Machine-learned estimates follow: all values approximate what the named method would give, and none is a calculation or measurement. Some random noise has been added.

Modelling Pd(111) deposited over 13.3 atoms/nm² of C on Ta2C(01-12) (anti-CdI2 structure) (remark: this method has passed no lab check, and failed one on pairs that react) with ML-predicted r2SCAN+rVV10, one finds that the work of separation (relaxed, with the impurity staying on whichever surface gives the lower energy) is about 2.62 J/m².
For the film-substrate work of separation (including relaxation, with the impurity remaining on the surface where it is more stable) for an overlayer of Cd(0001) on RhSi(001) (FeSi structure) with 12.8 atoms/nm² of H at the buried interface (remark: this method has passed no lab check, and failed one on pairs that react), the ML-predicted r2SCAN+rVV10 value is about 0.64 J/m².
With the ML-predicted HSE06 functional, the pairwise binding energy for Pt substituting for Cd directly beside interstitial B in CdTe (F-43m) (remark: all defects neutral) works out to 2.51 eV.
In ML-predicted r2SCAN, the best-site segregation energy (interface minus semiconductor interior) associated with interstitial Sc at the interface between TiAl2 (relaxed from COD 1528043) and Si(110) (remark: an idealized interface) is -2.3 eV.
Evaluating the interfacial segregation energy for the Al-on-Si substitution at the interface between Ti3Ga and Si(111) (remark: an idealized interface) with ML-predicted r2SCAN gives -1.01 eV.
For a system consisting of Cu(001) on Sb2O3(100) (valentinite structure) with Cl at 0.38 monolayer coverage between them (remark: this method failed a lab check: a work of adhesion's change between two substrates), the ML-predicted r2SCAN+rVV10 impurity-modified work of separation is about 0.5 J/m2.
Here the relaxed separation work for the Ir(111)/baddeleyite-type HfO2(111) junction incorporating Cl at 2.1 atoms per nm² (remark: this method failed a lab check: a work of adhesion's change between two substrates) is given by ML-predicted r2SCAN+rVV10 as 0.74 J/m².
The ML-predicted r2SCAN prediction for the solute segregation energy (energy with the dopant at its preferred interface site less that with it in the semiconductor) of interstitial Cr at the buried interface of V3Ge-covered Si(110) (remark: an idealized interface) is -2.2 eV.
Note on a defect pair in bulk 2H-MoS2 with interstitial C next to the Sc-on-Mo substitution: neutral complex binding energy with ML-predicted HSE06 is 0.41 eV.
Note that the ML-predicted r2SCAN segregation energy for interstitial Ru located at the Si(111)/ErAu (relaxed from COD 1510124) boundary (remark: an idealized interface) is -1.31 eV.
The ML-predicted r2SCAN+rVV10 value of the work of separation for the Cr(110)/ZnO(10-10) (wurtzite structure) junction incorporating an amount of O equivalent to 0.75 ML (remark: this method failed a lab check: a work of adhesion's change between two substrates) is 0.8 J/m2.
Question: For a complex of one vacancy and one Ga on adjoining lattice sites in Ge with interstitial N attached (remark: all defects neutral), what is the interstitial trapping energy in ML-predicted HSE06? Answer: about 3.9 eV.
The table lists the ML-predicted r2SCAN separation energy per unit area (after relaxation, impurity kept on the side that minimizes the energy) for an interface holding Cl at an areal density of 3.6 nm^-2 between In(101) and WSi2(001) (molybdenum disilicide structure) (remark: not checked against measurements) as about 0.6 J/m2.
The ML-predicted r2SCAN number for the segregation energy (final minus initial energy as the dopant leaves the semiconductor interior for the best interface site) of Ti at an interstitial site at the interface of Si(001) with an overlayer of VN (remark: an idealized interface) is -2.0 eV.
According to ML-predicted HSE06, the neutral binding energy (referenced to the two isolated neutral defects, positive if pairing is favoured) for an extra Ta atom between lattice sites directly beside C occupying one O site in ZrO2 (P21/c) equals about 5.70 eV.
